formula	system	functional	remark	result
graţianite (MnBi$_2$S$_4$)	at 300 K	ML-DFT-r2SCAN	-	50% thermal conductivity accumulation frequency 33 cm^-1
R-3c Ti2O3(01-12) on P6/mmm Li3N(10-10)	-	ML-r²SCAN+rVV10 with HSE06 band edges	this method failed a lab check	p-type Schottky barrier 1.9 eV